Estimates from a network trained on simulations for materials that may not exist (not simulated directly)

## SnNaRbAs2S6 (space group P-1, #2)
ML-r2SCAN+rVV10 and r2SCAN results
highest polar LO phonon frequency: 414 1/cm

## barium silver gallium selenide BaAg3GaSe4 (space group C2/m, #12)
ML-DFT (r2SCAN) results
highest polar LO phonon frequency: 277 1/cm

## strontium silver indium chloride SrAgInCl6 (space group P4_2nm, #102)
ML-DFT (r2SCAN) results
highest polar LO phonon frequency: 296 1/cm

## RbNd(SO4)2 (space group Pbcm)
ML-DFT (r2SCAN) results
highest polar LO phonon frequency: 1274 1/cm